Estimates for ideal, clean interfaces

Ti2AlC(0001)/NbPd3(001) stack | ML-r2SCAN+rVV10 | work of separation 4.94 J m-2
hafnium(0001)/gallium(III) sulfide (010) stack | ML-r2SCAN+rVV10 (remark: this method failed a lab check: work of separation) | work of separation 2.47 J m-2
P4/mbm Nb3Si2(100) on Pnnm CaBr2(100) | ML-r2SCAN+rVV10 (remark: this method failed a lab check: work of separation) | work of separation 0.74 J m-2
V8N(100)/palladium(100) stack | ML-r2SCAN+rVV10 | work of separation 5.37 J m-2
Fm-3m Pt(111) on P42/mbc SeO2(100) | ML-r2SCAN+rVV10 (remark: this method failed a lab check: work of separation) | work of separation 0.6 J m-2
PtSb(10-11)/tetragonal yttrium disilicide (001) stack | ML-r2SCAN+rVV10 | work of separation 2.64 J m-2
tantalum digermanide (10-11)/ruthenium(10-11) stack | ML-r2SCAN+rVV10 | work of separation 4.43 J m-2
P4/mbm Ta3B2(100) on P6/mmm FeSn(10-10) | ML-r2SCAN+rVV10 | work of separation 2.98 J m-2
iron platinum (001)/tetragonal lead titanate (210) stack | ML-r2SCAN+rVV10 (remark: this method failed a lab check: work of separation) | work of separation 2.19 J m-2
P-3m1 Ta2C(01-11) on P63/mmc Er(0001) | ML-r2SCAN+rVV10 | work of separation 3.21 J m-2
TmAu(110)/bismuth(0001) stack | ML-r2SCAN+rVV10 | work of separation 1.35 J m-2
Mo2GaC(10-10)/PrHg(110) stack | ML-r2SCAN+rVV10 | work of separation 2.02 J m-2
trititanium aluminide (0001)/Pd3Te2(021) stack | ML-r2SCAN+rVV10 | work of separation 3.51 J m-2
gallium arsenide (110)/lanthanum rhodate (100) stack | ML-r2SCAN+rVV10 | work of separation 1.82 J m-2
TaRu(110)/Na4OI2(001) stack | ML-r2SCAN+rVV10 (remark: this method failed a lab check: work of separation) | work of separation 0.46 J m-2
Fm-3m ScSe(100) on P63mc GaN(11-20) | ML-r2SCAN+rVV10 (remark: this method failed a lab check: work of separation) | work of separation 1.98 J m-2